Machine-learning estimates, not calculations

N on As's site next to Sr on Ga's site in zinc-blende GaAs (space group F-43m) was studied in estimated HSE06, where its pairing energy (energy cost of separating the pair) for N_As^× + Sr_Ga′ ⇌ (N_As-Sr_Ga)′ equals 0.94 eV.
Ca on Hf's site next to Lu on Hf's site in HfZrO4 (space group Pc) (an ordered alloy) was studied in surrogate HSE06, where its pairing energy (energy cost of separating the pair) for Ca_Hf′′ + Lu_Hf′ ⇌ (Ca_Hf-Lu_Hf)′′′ equals -0.32 eV.
The Au_C-P_C associate in 4H-silicon carbide was studied in estimated HSE06, where its pairing energy (energy cost of separating the pair) for Au_C^• + P_C^• ⇌ (Au_C-P_C)^•• equals -0.21 eV.
Within ML-HSE06, the Al_Hf-B_Hf associate in monoclinic hafnium oxide is found to have a pairing energy (energy cost of separating the pair) for Al_Hf′ + B_Hf′′ ⇌ (Al_Hf-B_Hf)′′′ of -0.01 eV.
Within ML-predicted HSE06, the Br_Si-Pd_Si associate in c-silicon is found to have a pairing energy (energy cost of separating the pair) for Fermi energy at the valence band edge of 0.85 eV.
Within estimated HSE06, B on Al's site next to Zr on Al's site in alpha-Al2O3 (space group R-3c) is found to have a pairing energy (energy cost of separating the pair) for B_Al^× + Zr_Al′ ⇌ (B_Al-Zr_Al)′ of 1.71 eV.